Machine-learning estimates, not calculations

According to surrogate r2SCAN+rVV10, Fm-3m Rh(100) on Cmcm Pd3S(111) has a work of separation of 3.63 J/m².

According to surrogate r2SCAN+rVV10, Pm-3n V3Sn(100) on Fm-3m AcH2(111) has a work of separation of 2 J/m².

According to surrogate r2SCAN+rVV10, R-3m RbLuO2(0001) on Ibam Ba2ZnBi2(011) has a work of separation of 0.27 J/m².

At the surrogate r2SCAN+rVV10 level, hexagonal Zr (0001) deposited on trigonal SrZn2P2 (0001) (remark: this method failed a lab check: work of separation) shows a work of separation of 2.31 J/m².

According to surrogate r2SCAN+rVV10, cubic NiAl (110) deposited on trigonal Nd2O2Se (0001) (remark: this method failed a lab check: work of separation) has a work of separation of 1.11 J/m².

At the surrogate r2SCAN+rVV10 level, I4/mcm Cr5B3(112) on R-3m Bi2Te2Se(0001) (remark: this method failed a lab check: work of separation) shows a work of separation of 2.47 J/m².

At the surrogate r2SCAN+rVV10 level, P6/mmm LaGa2(10-11) on P63/mmc Ho(10-10) shows a work of separation of 2.24 J/m².

At the surrogate r2SCAN+rVV10 level, fcc Cu (110) deposited on cubic Cu3VS4 (110) (remark: this method failed a lab check: work of separation) shows a work of separation of 1.59 J/m².

At the surrogate r2SCAN+rVV10 level, R-3m CdCl2(0001) on R-3m RbTmO2(0001) shows a work of separation of 0.22 J/m².

At the surrogate r2SCAN+rVV10 level, trigonal CaZn2P2 (0001) deposited on trigonal CaI2 (0001) shows a work of separation of 0.22 J/m².

At the surrogate r2SCAN+rVV10 level, rhombohedral MoB2 (01-12) deposited on tetragonal TiGa3 (001) shows a work of separation of 3.63 J/m².

At the surrogate r2SCAN+rVV10 level, hexagonal Ru (10-10) deposited on rhombohedral In6WO12 (11-20) (remark: this method failed a lab check: work of separation) shows a work of separation of 1.8 J/m².

At the surrogate r2SCAN+rVV10 level, P63/mmc RhTe(10-11) on I4/mmm Bi2O2Te(101) (remark: this method failed a lab check: work of separation) shows a work of separation of 1.42 J/m².

According to surrogate r2SCAN+rVV10, tetragonal W2B (211) deposited on cubic PbS (100) (remark: this method failed a lab check: work of separation) has a work of separation of 2.37 J/m².

At the surrogate r2SCAN+rVV10 level, α-Tl (0001) deposited on cubic HoTl (111) shows a work of separation of 1.36 J/m².

At the surrogate r2SCAN+rVV10 level, Cmcm HfSi2(001) on P-62m Pd2Si(11-21) shows a work of separation of 2.81 J/m².